Rough figures, taken from calculations and perturbed at random.

This section concerns a tungsten substitutional on indium next to a nitrogen substitutional on oxygen in ZnGaInO4 (P2/m, ordered alloy structure), whose binding energy of the complex (positive = bound) for neutral pair from neutral constituents in approximate HSE06 is about 2.3 eV.
Result for a zinc substitutional on gallium next to an oxygen substitutional on nitrogen in wurtzite GaN (P63mc), approximate r2SCAN level, lowest energy found at a separation of 3.73 Å relative to the nearest-neighbor pair (charge state 0): about 0.4 eV.
The value we adopt for the approximate HSE06 + SOC barrier height for holes going from In0.875Al0.125As0.625P0.375 to InP of In0.875Al0.125As0.625P0.375/InP on InP(110) is 0.50 eV.
In this work, the barrier height for electrons going from SnS2 to Mg(OH)2 for a Mg(OH)2/SnS2 heterobilayer (remark: unreliable, as it has next to no gap) at the approximate r²SCAN+rVV10 with HSE06 band edges level is about 4.0 eV.
The E_seg (relative to bulk Si0.75Ge0.25) obtained with approximate r2SCAN for Li as an interstitial at the interface of Si0.75Ge0.25 on Si(001) (0.84×10¹⁴ per cm²) (remark: the alloy is an ordered stand-in) is 0.0 eV.
Note that the approximate r2SCAN site energy when replacing a host atom in the second silicon atomic layer, with the main interface site taken as zero for B in place of Ge or Si at the interface of Si on Si0.75Ge0.25(001) (1.66×10¹⁴ per cm²) (remark: the alloy is an ordered stand-in) is 0.03 eV.
For Pnma GeS(100) on Cmc21 Mg2PN3(100), the work of interfacial separation expected from approximate r²SCAN+rVV10 is about 1.04 J/m².
Q: What is the approximate r2SCAN shift in band alignment of AlN with respect to GaN for AlN on (0001) GaN with Sb substitution for N at the interface (areal density 0.71 × 10¹⁴ cm⁻²)? A: about -0.05 eV.
The upper limit on E_mig for 3D diffusion for nitrogen hopping between interstitial positions in ZnGaInO4 (P2/m, ordered crystalline, q = +3), according to approximate r2SCAN, is 2.1 eV.
Q: What is the approximate r2SCAN segregation energy per defect for a (21-30) grain boundary in Ru with C in hole 1, in a 2-fold cell? A: -1.3 eV.
Result for YP (100) on SiO2 (001) (P41212) (remark: this method failed a lab check: work of separation), approximate r²SCAN+rVV10 level, work of interfacial separation: about 1.68 J/m².
